Within an ML model of a dielectric-dependent hybrid + spin-orbit coupling, BaZr0.25Ti0.75O3/La0.5Bi0.5ScO3 on LaInO3(001) (remark: this method failed a lab check) is found to have a hole barrier from the first layer into the second of -0.61 eV.
Within ML-r²SCAN with hybrid band edges, GaN with an a-Tm₀.₅Zr₀.₅O₁.₅N₀.₁₇ overlayer (remark: a learned potential made the glass; this method failed a lab check; 4f levels left out) is found to have an electron barrier of 1.30 eV.
NbO(PO4) (Pnma) was studied in ML-r²SCAN, where its mean electron mass equals 1.12 m_e.
Within ML-r²SCAN+rVV10 with HSE06 band edges, CaCO₃ (101̄4) covered by Mo (110) is found to have an electron barrier of 3.02 eV.
hexagonal Au₂Zn₃Zr (P6/mmm, No. 191) was studied in ML-r²SCAN, from the Fermi surface, where its mean plasma frequency equals 4.51 eV.
Fd-3m PrMg2(110) on R-3m LaCuO2(11-20), fit 3 was studied in ML-r²SCAN+rVV10 with HSE06 band edges (remark: this method failed a lab check; 4f levels left out), where its electron barrier equals 0.76 eV.
Co2PtTe (I4/mmm) was studied in ML-r²SCAN, where its shear modulus equals 22.1 GPa.
Within ML-r²SCAN, the (10-10) surface of GaP (P63mc) (from the bulk band edges) is found to have an ionization energy of 5.36 eV.
Within ML-r²SCAN, orthorhombic CaNTi₂(041) surface (Cmmm, No. 65) is found to have a work function of 3.23 eV.
amorphous Al62Ta32Si6 oxide was studied in an ML model of a learned potential, where its density equals 4.72 g/cm³.
Within ML-r²SCAN, Zn4Pd2Ti5 (P2/m) is found to have a plasma frequency of 2.44 eV.
La₂SiO₅ (1̄01) covered by Pt (001) was studied in ML-r²SCAN+rVV10 (remark: this method failed a lab check), where its work of separation equals 1.25 J/m².
Within ML-r²SCAN+rVV10, monoclinic AlGaSe₃(010) surface (Cc, No. 9) (from the bulk band edges) is found to have an ionization energy of 5.84 eV.
Within ML-r²SCAN+rVV10 with HSE06 band edges, P-1 Ca2V2O7(101) on C2/c BiVO4(010) is found to have a valence offset (film less substrate) of -0.57 eV.
Within ML-r²SCAN+rVV10 with HSE06 band edges, Cu₃TaSe₄ (110) on top of CaMg₂N₂ (0001) is found to have a valence offset (film less substrate) of -0.61 eV.
Within ML-HSE06, the point defect Hᵢ in trigonal SSeSn (P3m1, No. 156) (remark: further charges may be stable) is found to have a transition level above valence band (+1/0) of 1.62 eV.